Estimated by a model fitted to DFT

[ML-r2SCAN+rVV10] Pm-3m TiRu (111)/Fm-3m HfN (100) junction: work of separation (WoS) = 3.29 J/m^2
[ML-r2SCAN+rVV10] Imm2 Cu2GeTe3 (121)/P4/mmm CuAu (001) junction: work of separation (WoS) = 2.12 J/m^2
[ML-r2SCAN+rVV10] P42/mnm MgH2 (100)/F-43m ScNiBi (110) junction: work of separation (WoS) = 1.39 J/m^2
[ML-r2SCAN+rVV10] Fm-3m YH2 (111)/I4/mmm TiH2 (101) junction: work of separation (WoS) = 1.35 J/m^2
[ML-r2SCAN+rVV10] Fd-3m LiGa (111)/R-3 MgTiO3 (0001) junction (remark: this method failed a lab check: work of separation): work of separation (WoS) = 1.4 J/m^2
[ML-r2SCAN+rVV10] Pd(001) on Ru-ended RuSi(111) (caesium chloride structure) (remark: this method has passed no lab check, and failed one on pairs that react): interfacial cleavage energy = 3.62 J/m^2
[ML-r2SCAN+rVV10] P6/mmm NbB2(11-20) on I4/mcm Mo5Si3(101): work of separation (WoS) = 4.12 J/m^2
[ML-r2SCAN+rVV10] P63/mmc NbSe2 (0001)/Fdd2 Y3Ge5 (010) junction: work of separation (WoS) = 1.12 J/m^2
[ML-r2SCAN+rVV10] P-3m1 MgI2 (0001)/Cmcm SnSe (010) junction: work of separation (WoS) = 0.22 J/m^2
[ML-r2SCAN+rVV10] Fm-3m Pt (111)/Pa-3 PdAs2 (111) junction: work of separation (WoS) = 3.34 J/m^2
[ML-r2SCAN+rVV10] Pnma SrRuO3 (010)/Pm-3m RbGeI3 (110) junction (remark: this method failed a lab check: work of separation): work of separation (WoS) = 0.52 J/m^2
[ML-r2SCAN+rVV10] Pnnm PtGe2 (110)/R-3m RbSmS2 (10-14) junction (remark: this method failed a lab check: work of separation): work of separation (WoS) = 0.75 J/m^2
[ML-r2SCAN+rVV10] Pm-3m LaCd (100)/P4/mbm KAlF4 (001) junction (remark: this method failed a lab check: work of separation): work of separation (WoS) = 0.17 J/m^2
[ML-r2SCAN+rVV10] Pm-3m LiTl (110)/P63/mmc Co (0001) junction: work of separation (WoS) = 2.18 J/m^2
[ML-r2SCAN+rVV10] P63/mmc Zr2InN (0001)/Pm-3m HfIr3 (110) junction: work of separation (WoS) = 5.51 J/m^2
[ML-r2SCAN+rVV10] C2/m CoGe(001) on Pmc21 AlGaN2(010) [wurtzite (10-10)] (remark: this method failed a lab check: work of separation): work of separation (WoS) = 2.21 J/m^2
[ML-r2SCAN+rVV10] I41/amd Sn(100) on P6/mmm LaGa2(10-12): work of separation (WoS) = 1.8 J/m^2
[ML-r2SCAN+rVV10] P63/mmc BN (0001)/F-43m ZnS (111)B junction: work of separation (WoS) = 0.36 J/m^2
[ML-r2SCAN+rVV10] P63/mmc NiSb (10-10)/Pnma Ni3B (001) junction: work of separation (WoS) = 2.97 J/m^2
[ML-r2SCAN+rVV10] I4/mmm Y2BiO2 (001)/I-42m Cu2CdSnS4 (001) junction (remark: this method failed a lab check: work of separation): work of separation (WoS) = 2.48 J/m^2
[ML-r2SCAN+rVV10] I-42m V3S(110) on I4/m Nb4N5(001): work of separation (WoS) = 2.44 J/m^2
[ML-r2SCAN+rVV10] P42/mnm Bi2MgO6 (100)/P-31m Li2ZrF6 (10-10) junction: work of separation (WoS) = 0.58 J/m^2
[ML-r2SCAN+rVV10] I4/mmm Li2CN2 (100)/Fm-3m PbSe (111) junction: work of separation (WoS) = 0.24 J/m^2
[ML-r2SCAN+rVV10] Fm-3m Ag(100) on R-3m PdCoO2(01-15): work of separation (WoS) = 2.06 J/m^2